Estimated by a model fitted to DFT

Within ML-estimated r²SCAN+rVV10, the ZrTe$_{3}$(10$\bar{1}$) (P2$_{1}$/m)/NiAl(110) (Pm$\bar{3}$m) interface is found to have a work of separation of 1.23 J m-2. the ZrGe$_{2}$(001) (Cmcm)/TbMg(100) (Pm$\bar{3}$m) interface was studied in ML-estimated r²SCAN+rVV10, where its work of separation equals 2.54 J m-2. the NdCd(110) (Pm$\bar{3}$m)/SnO$_{2}$(110) (P4$_{2}$/mnm) interface was studied in ML-estimated r²SCAN+rVV10 (remark: this method failed a lab check: work of separation), where its work of separation equals 2.76 J m-2. the MgAg(111) (Pm$\bar{3}$m)/BiCuS$_{2}$(100) (Pnma) interface was studied in ML-estimated r²SCAN+rVV10 (remark: this method failed a lab check: work of separation), where its work of separation equals 1.44 J m-2. P63/mmc Cd(0001) on P63/mcm Nb5N6(0001) was studied in ML-estimated r²SCAN+rVV10, where its work of separation equals 1.65 J m-2. Within ML-estimated r²SCAN+rVV10, the Ta$_{2}$Se(001) (P4/nmm)/SiO$_{2}$(100) (P4$_{1}$2$_{1}$2) interface (remark: this method failed a lab check: work of separation) is found to have a work of separation of 0.9 J m-2. Within ML-estimated r²SCAN+rVV10, the Ru$_{5}$Si$_{3}$(100) (Pbam)/BaCl$_{2}$(001) (Pnma) interface (remark: this method failed a lab check: work of separation) is found to have a work of separation of 0.86 J m-2. Within ML-estimated r²SCAN+rVV10, the YNi$_{2}$(100) (Fd$\bar{3}$m)/ZrN(100) (Fm$\bar{3}$m) interface is found to have a work of separation of 2.41 J m-2.